PdRhO2 (R-3m, no. 166), neutral O vacancy, at the O-rich extreme by ML-r²SCAN+U => formation enthalpy 3.42 eV